Calculated results with some random noise added

rhombohedral LaAlO3, vacancy of Al next to a vacancy of O by approximate HSE06 (remark: the host may rearrange around v_Al–v_O(+1)) -> +1/-1 level, VBM-referenced 0.4 eV
HfZrO4 in Pc, N at an O site paired with W on the Hf site, an ordered alloy by approximate HSE06 (remark: some electrons of N_O–W_Hf(-4) may be the host's own; some electrons of N_O–W_Hf(-5) may be the host's own; N_O–W_Hf(-5) may not be converged; a level of N_O–W_Hf may be missing) -> -4/-5 level, VBM-referenced 5.55 eV
α-Al2O3, fluorine replacing an oxygen atom paired with lanthanum substituting for aluminum by approximate HSE06 (remark: the host may rearrange around F_O–La_Al(+3)) -> transition level above valence band (+3/+2) -0.36 eV
diamond, S at a C site by approximate HSE06 -> (0/-1) level measured from the valence band maximum 4.88 eV
argutite (GeO2), missing germanium atom by approximate HSE06 (remark: v_Ge(-4) may not be converged; v_Ge can rearrange into a lower defect) -> energy of the -3/-4 transition above the valence band top 1.89 eV
α-quartz SiO2, complex of C in place of one Si atom and an O vacancy by approximate HSE06 (remark: some electrons of C_Si–v_O(-3) may be the host's own; C_Si–v_O(-3) may not be converged) -> thermodynamic -2/-3 level above the valence band 7.71 eV
polar orthorhombic HfO2, Si occupying one Hf site with the Ta_Hf substitutional defect as its nearest neighbour by approximate HSE06 (remark: some electrons of Si_Hf–Ta_Hf(-4) may be the host's own; the host may rearrange around Si_Hf–Ta_Hf(-4)) -> ε(-2/-4) referenced to the valence band edge 5.34 eV
zircon, ZrSiO4, nearest-neighbor pair of a Si vacancy and an O vacancy by approximate HSE06 (remark: v_O–v_Si(+2) can rearrange into a lower defect; the host may rearrange around v_O–v_Si(+2); the host may rearrange around v_O–v_Si(+1); v_O–v_Si can rearrange into a lower defect) -> thermodynamic +2/+1 level above the valence band 1.05 eV
litharge-type SnO, In in place of one Sn atom paired with In at a Sn site by approximate HSE06 -> (-1/-2) level measured from the valence band maximum 0.11 eV
α-GaN, extra, interstitial fluorine atom beside iron at a gallium site by approximate HSE06 (remark: Fe_Ga–F_i(+1) can rearrange into a lower defect; Fe_Ga–F_i can rearrange into a lower defect) -> ε(+1/0) referenced to the valence band edge 0.29 eV
monoclinic ZrO2, La_Zr substitution by approximate HSE06 (remark: the host may rearrange around La_Zr(+1)) -> position of the +1/0 level above the VBM 0.74 eV
SiGe, ordered as zinc blende (the real alloy is random), vacant Si site beside a C atom occupying a Si site by approximate HSE06 (remark: C_Si–v_Si(+2) can rearrange into a lower defect; C_Si–v_Si can rearrange into a lower defect; at or just beyond a band edge in HSE06) -> +2/+1 thermodynamic level (from VBM) -0.2 eV